Surrogate-model predictions for real and hypothetical materials.

Task: estimate the ML-HSE06 result for Al3Bi2HO8 (C2).
Answer: estimated energy band gap 3.89 eV

Q: What does ML-HSE06 give for HfAgSi (F-43m)?
A: The estimated energy band gap is 0.00 eV.